Surrogate-model predictions

With ML-HSE06, we obtain for the Ga_Al-Ga_N complex in wurtzite AlN (remark: shallow levels aren't counted) a transition level for +2/+1 relative to the VBM of 1.55 eV.

With ML-estimated HSE06, we obtain for the Na_C-O_C pair in 4H-SiC (remark: shallow levels aren't counted) a thermodynamic +2/+1 level above the valence band of 0.73 eV.

Calculations on a single Hf atom replacing Zr immediately neighbouring the Si-on-O substitution in monoclinic ZrO2 in P21/c with ML-HSE06 yield a binding energy (Fermi level at mid-gap) of 0.13 eV.

With ML-predicted HSE06, we obtain for Li occupying one Al site and the H interstitial on neighbouring sites in θ-Al2O3 a fixed-charge binding energy for Li_Al(-2) + H_i(-1) → Li_Al–H_i(-3) of -0.87 eV.

Calculations on a vacant Al site and substitutional Ba on the La site on neighbouring sites in rhombohedral LaAlO3 in R-3c with surrogate HSE06 yield a stabilization energy of the pair in Ba_La(-1) + v_Al(-3) → Ba_La–v_Al(-4) of -0.35 eV.

Calculations on Al on Zn's site next to interstitial Be in sphalerite (ZnS) with ML-HSE06 (remark: shallow levels aren't counted) yield a +3/+1 level relative to the VBM of 1.92 eV.

With ML-estimated HSE06, we obtain for an Al atom occupying a Ge site paired with Be replacing a Ge atom in hexagonal GeO2 a fixed-charge binding energy for Al_Ge(0) + Be_Ge(+1) → Al_Ge–Be_Ge(+1) of 1.45 eV.

Calculations on a missing arsenic atom next to a Li_i interstitial in zinc-blende GaAs with ML-HSE06 yield a binding energy (positive if they attract) (v_As(+1) + Li_i(+1) → v_As–Li_i(+2)) of 0.24 eV.

With ML-r2SCAN, we obtain for vacancy-mediated Cd_Ga (V_Ga partner) in charge state -4 in Ga2O3 in C2/m (β-phase) a rate-limiting migration barrier of 2.06 eV.

Calculations on interstitial Li next to interstitial Na in α-quartz SiO2 with estimated HSE06 yield a complex binding energy for total charge 0 of 2.18 eV.

With ML-estimated HSE06, we obtain for an extra, interstitial nickel atom beside a hafnium atom occupying an oxygen site in polar orthorhombic HfO2 (remark: shallow levels aren't counted) a charge transition level (+1/0) below the conduction band minimum of 2.3 eV.

Calculations on F on O's site next to S on O's site in HfZrO4 in Pc (an ordered alloy) with ML-HSE06 (remark: shallow levels aren't counted) yield a transition level above valence band (+5/+3) of 1.38 eV.

With surrogate r2SCAN, we obtain for vacancy-mediated Cr diffusion in Si in Fd-3m (diamond-cubic, on Si's site, paired with a vacancy of Si, charge -2) a migration barrier of 1.67 eV.

Calculations on a vacancy on the Ga site beside La in place of one Ga atom in wurtzite GaN with ML-predicted HSE06 yield a pair binding energy for a Fermi level at the valence band's top of 1.75 eV.

With ML-HSE06, we obtain for the nearest-neighbour pair of W on the Mo sublattice and Zr at a site normally held by Mo in bulk 2H-MoS2 a complex binding energy with E_F at mid-gap of -0.13 eV.

With surrogate HSE06, we obtain for a Sr_Sc substitution next to tungsten at a scandium site in cubic Sc2O3 (remark: shallow levels aren't counted) a -1/-2 ionization level above the VBM of 5.39 eV.

Calculations on vanadium diffusing interstitially in wurtzite BeO in P63mc (+2 charge state) with ML-predicted HSE06 hybrid DFT yield a migration barrier of 1.94 eV.

With ML-r2SCAN, we obtain for Ru(i) in the 0 charge state in BAs (zinc-blende) a hopping barrier for long-range diffusion of 1.8 eV.

Calculations on Mo on In's site next to Si on O's site in bixbyite In2O3 in Ia-3 with ML-HSE06 yield an association energy for Mo_In(+3) + Si_O(+5) → Mo_In–Si_O(+8) of -3.5 eV.

With ML-predicted HSE06, we obtain for Sc on the Cu site next to a Ta_Cu substitution in cuprite Cu2O a binding energy with pair and constituents neutral of 0.04 eV.

With ML-HSE06, we obtain for a Zn interstitial beside a Ge atom occupying a Zn site in wurtzite ZnO (remark: shallow levels aren't counted) a transition level above valence band (+2/+1) of 2.24 eV.

Calculations on niobium in place of one gallium atom paired with rhenium substituting for indium in In0.5Ga0.5As, with In and Ga in alternate (001) planes (the real alloy is mostly random) with ML-estimated HSE06 (remark: shallow levels aren't counted) yield a transition level above valence band (+2/+1) of 0.12 eV.

With surrogate r2SCAN, we obtain for I_C with a neighbouring V_C [0] in C in Fd-3m (diamond-cubic) a migration barrier of 9.82 eV.

With ML-predicted HSE06, we obtain for a complex of a Be_Hf substitution and Ni in place of one Si atom in HfSiO4 in I41/amd a binding energy associated with Be_Hf(-2) + Ni_Si(-1) → Be_Hf–Ni_Si(-3) of 0.15 eV.

With ML-HSE06, we obtain for the first-neighbour pair formed by substitutional Sc on the Sn site and the Mg_Sn substitutional defect in tetragonal rutile SnO2 (remark: shallow levels aren't counted) a 0/-1 level, VBM-referenced of 1.17 eV.

With ML-predicted r2SCAN, we obtain for the Re interstitial in charge state 0 in InP (zinc-blende) a long-range migration barrier of 0.96 eV.

Calculations on the nearest-neighbour pair of Ca at a site normally held by Ga and the Mg_Zn substitutional defect in crystalline InGaZnO4, with Ga and Zn ordered in rows with ML-estimated HSE06 (remark: shallow levels aren't counted) yield a thermodynamic charge transition level (+1/0) from the valence band of 0.22 eV.

With ML-estimated r2SCAN, we obtain for interstitial Ga [+3] in β-Si3N4 a migration barrier of 0.11 eV.

Calculations on Nb on W's site next to interstitial Ni in tungstenite (WS2) in P63/mmc with surrogate HSE06 (remark: shallow levels aren't counted) yield a 0/-1 level relative to the VBM of 1.17 eV.

Calculations on H at an interstitial site adjacent to vanadium at an interstitial site in zircon-type ZrSiO4 with surrogate hybrid DFT (HSE06) (remark: shallow levels aren't counted) yield a (2−/−) CTL below the CBM of 0.27 eV.

Calculations on Cr atom at an interstitial site in the +1 charge state in ZnTe (zinc-blende) with ML-HSE06 yield an energy barrier for diffusion (excluding formation) of 0.37 eV.

With surrogate HSE06, we obtain for Ge replacing a Ga atom next to Mg at a Ga site in zinc-blende GaP in F-43m a binding energy, neutral complex from neutral partners of 2.6 eV.